Estimates, from a fitted model

Columns: ML-estimated lattice constant c [ångströms]; ML-estimated bulk modulus [GPa]; ML-estimated atomic volume [Å³]
Cr1 In1 Ni4 O7 (space group #194), 11.6 189 10.17
K1 S8 (space group #180), 7.3 11.3 25.7
Al0.99Ga0.01N (space group #194), 7.3 197 10.17
Br6 Cd1 K3 Na1 (space group #167), 15.8 15.6 31.7
Nb2GeAs (space group P63/mmc), 11.0 164 17.06
CrOF (space group P42/mnm), 5.1 140 10.60
ScW2Al4 (space group I4/mmm), 6.4 150 16.30
EuGdReO (space group P4/nmm), 9.3 88 20.4
Eu3 Pt7 Si2 (space group #166), 12.3 133 18.51
ErAg0.5Cu0.5Sb2 (space group #129), 10.6 72 23.0
Ca4 Ce1 Mn3 O12 (space group #166), 14.0 152 11.46
Ce4 Mn1 O1 S6 (space group #186), 6.2 76 21.9
V0.42B2W0.58 (space group #194), 8.2 306 8.38
Eu1 Ge1 Se1 (space group #186), 10.3 46.5 26.1
Br1 C4 O10 Sc1 (space group #180), 9.2 28.6 16.43
K0.6Cs0.4SbP2O8 (space group #148), 15.5 33.9 14.55